Estimates, from a fitted model

# ML-estimated maximum zone-centre phonon frequency [meV]; ML-estimated formation enthalpy per atom [eV/atom]
Y₄N₃ = 58 -1.66
Tl3VFeS5 = 57 -0.63
Gd₆Mo₅O₂₂ = 99 -2.92
MgSnP2 = 46 -0.42
Nb₃F₄I₄ = 58 -1.80
Sc6TiO12 = 94 -3.74
Ce₂In₃Pt₂ = 23 -0.87
Mn₃Cr₆S₄Se₁₂Os₂ = 43 -0.69
Co2BO4 = 160 -1.81
Mn₀.₅Fe₀.₅CO₃ = 180 -1.68
Li₂Co₃AlO₈ = 88 -1.76
Sr₄TiPt₈Cu₆O₂₈ = 84 -1.33
Ba₁₂Na₂Se₃S₁₀ = 30 -2.26
EuO₂ (No. 225) = 60 -2.88
NiAsOSe2 = 74 -0.52
SmAsSe₃ (No. 148) = 30 -1.13